Na2PaPuS4 in P2/m, (001) surface
functional: ML-GGA-PBEsol
work function: 1.88 eV

Sr8Be7AlIr8 in P4/nmm, (110) surface
functional: ML-r2SCAN+rVV10
work function: 2.91 eV

TlSiTe₂ in P4/mmm, (114) surface plane
functional: ML-r²SCAN
work function: 4.24 eV

RhMg₂Sb in F4̄3m, (210) surface plane
functional: ML-r2SCAN+rVV10
work function: 3.74 eV

ScCrBC in P63mc, (10-10) surface
functional: ML-r2SCAN+rVV10
work function: 3.73 eV

Nd₂Y₂N₃ in R3̄m, (011̄8) surface plane
functional: ML-r²SCAN
work function: 2.34 eV

Hf₄CrN₅ in R3̄m, (0001) surface plane
functional: ML-r²SCAN
work function: 3.99 eV

Nb₄HfC₄N in I4/mmm, (301) surface plane
functional: ML-r²SCAN
work function: 3.36 eV

GdCo in I41/amd, (001) surface
functional: ML-r²SCAN
work function: 2.82 eV

Pt₂LaSi₂ in P4/nmm, (001) surface plane
functional: ML-r2SCAN+rVV10
work function: 3.07 eV

Ti₁₂ON₂ in P312, (0001) surface plane
functional: ML-r²SCAN
work function: 4.43 eV

Ir₂BaS₂ in I4/mmm, (001) surface plane
functional: ML-r²SCAN
work function: 1.44 eV

Fe₁₁Si in Cmmm, (001) surface plane
functional: ML-r²SCAN
work function: 4.44 eV

Y₄GeCd₃ in P4/mmm, (110) surface plane
functional: ML-r²SCAN
work function: 3.57 eV

Y₆AsSe₅ in C2/m, (001) surface plane
functional: ML-GGA-PBEsol
work function: 3.30 eV

GaLi in Pm3̄m, (110) surface plane
functional: ML-GGA-PBEsol
work function: 3.78 eV